Estimates, from a fitted model

Columns: ML-estimated band gap [electron volts]; ML-estimated bulk modulus [GPa]
Bi2MnCaS6 | 0.98, 46.5
TlSbS2O8 | 4.47, 23.1
BiTiO3 | 2.53, 124
MnBr2O6 | 2.60, 21.5
K2GeTeO6 (space group R3) | 4.17, 70
Co3Na4O5 | 1.66, 64
V2SnO6 | 1.09, 204
As2S2.8Te0.2 | 2.14, 15.1
Li2HfO3 | 5.85, 104
Li0.9Zn0.05Nb0.04Ta0.96O3 | 4.30, 139
Rb2TeGe4I2 | 1.75, 17.8
Cl3NiTl | 2.80, 26.8
LiSrGaO3 | 5.09, 84
Sn0.4Na0.6O | 4.02, 93
Mn3Ti2EuO5F6 | 2.63, 107
Ba0.75Sr0.25MoS4 | 2.14, 31.9
BaNi2AsSbO8 | 3.06, 68
InTmSe3 | 1.74, 38.1
H8SeN2 | 4.44, 11.1
Pb0.02Sr0.98ZnSeO | 2.89, 64
Dy3K3P4S16 | 2.96, 25.2
MgBi2Se4 | 0.59, 44.6
PrTaO4 | 4.40, 156
K1.9Rb0.1LiAlAs2 | 1.68, 29.4